Crystal, Space group, Case, Theory, Remark, Result
Pb(111) on BaF2(111) (fluorite structure), -, -, ML-r2SCAN+rVV10 with HSE06 band edges, -, n-SBH 3.37 eV
Cs2Nb4O11, Imma, -, ML-r2SCAN, -, me* 2.26 m_0
Sn(100) on MgWO4(010) (wolframite structure), -, -, ML-r2SCAN+rVV10, this method failed a lab check, interfacial work of separation 0.38 J m⁻²
AlC2W2Zr, "P63/mmc, no. 194", (20-23) surface plane, ML-r2SCAN, -, surface formation energy 2.27 J m⁻²
As10Cu3Zr7, "P-4m2, no. 115", -, ML-r2SCAN, -, bulk modulus 122 GPa
amorphous tin tantalum oxide (Ta/(Sn+Ta) = 0.39), -, -, ML-r2SCAN, a learned potential made the glass, εs 15.8
CaO6P2, "Cc, no. 9", -, ML-r2SCAN, -, hole mass 9.0 m_0
"a-As-Se-Sb (24 at.% Se and 9 at.% Sb, balance As)", -, -, ML-r2SCAN+rVV10, a learned potential made the glass, elastic modulus (E) 23.6 GPa
HfV14W, "Cmmm, no. 65", (111) surface plane, ML-r2SCAN+rVV10, -, surface formation energy 2.85 J m⁻²
"Al0.0625In0.9375As/In0.8125Ga0.1875As0.6875P0.3125 heterojunction, pseudomorphic on In0.625Al0.375Sb(001)", -, -, ML-HSE06 + spin-orbit coupling, this method failed a lab check, valence band step from In0.8125Ga0.1875As0.6875P0.3125 to In0.9375Al0.0625As -0.05 eV
"a-Se-Te-Nb (31 at.% Te and 24 at.% Nb, balance Se)", -, -, ML-r2SCAN with HSE06's shift, a learned potential made the glass; this method failed a lab check, estimated Tauc gap 1.16 eV
InPb2S5Y, "Cmc21, no. 36", "neutral vacant sulfur site, S-rich", ML-r2SCAN, -, formation energy 2.07 eV